Machine-learning estimates (not simulated directly)

| Formula | Space group | Theory | Lowest-energy plasmon [eV] |
|---|---|---|---|
| Pd$_5$Sb$_2$ | C2/m, No. 12 | ML-DFT (r2SCAN) | 14 |